Predictions of a model fitted to DFT for real and hypothetical materials (not simulated directly):

We ran ML-r2SCAN+rVV10 on amorphous Si5Te81Se14 (remark: a learned potential made the glass) and found that its Young's modulus (Y) is 18.0 GPa.

When Mo72N22Pt6 glass is calculated with ML-r2SCAN meta-GGA (remark: a learned potential made the glass; the modulus is about 15% above a fully relaxed glass's), the Young's modulus (Y) is 200 GPa.

When Hf0.72Mg0.21Al0.07O1.129N0.417 glass is calculated with ML-r2SCAN+rVV10 (remark: a learned potential made the glass), the Young's modulus (Y) is 155 GPa.

We ran ML-r2SCAN+rVV10 on amorphous In55Sn35Bi10 oxide (remark: a learned potential made the glass) and found that its Young's modulus (Y) is 105 GPa.

We ran ML-r2SCAN+rVV10 on Si0.97Mg0.03O0.884N0.724 glass (remark: a learned potential made the glass) and found that its Young's modulus (Y) is 151 GPa.

When non-crystalline Co71B16W13 is calculated with ML-r2SCAN meta-GGA (remark: a learned potential made the glass; the modulus is about 15% above a fully relaxed glass's), the Young's modulus (Y) is 189 GPa.

We ran ML-r2SCAN+rVV10 on Ge47Sr16S23Se14 glass (remark: a learned potential made the glass) and found that its Young's modulus (Y) is 43.6 GPa.

We ran ML-r2SCAN+rVV10 on 17.6In2O3-32.9SnO2-25.9GeO2-23.5ZnO glass (mol%) (remark: a learned potential made the glass) and found that its Young's modulus (Y) is 103 GPa.

We ran ML-r2SCAN+rVV10 on S29As14Se57 glass (remark: a learned potential made the glass) and found that its Young's modulus (Y) is 11.5 GPa.

When 68.2TiO2-11.7Al2O3-20.1ZrO2 glass (mol%) is calculated with ML-r2SCAN+rVV10 (remark: a learned potential made the glass), the Young's modulus (Y) is 134 GPa.

We ran ML-r2SCAN+rVV10 on 65ZnO-19SiO2-8WO3-8SnO2 glass (mol%) (remark: a learned potential made the glass) and found that its Young's modulus (Y) is 86 GPa.

When 20.1K2O-39SiO2-31.2TiO2-9.7Al2O3 glass (mol%) is calculated with ML-r2SCAN+rVV10 (remark: a learned potential made the glass), the Young's modulus (Y) is 48.0 GPa.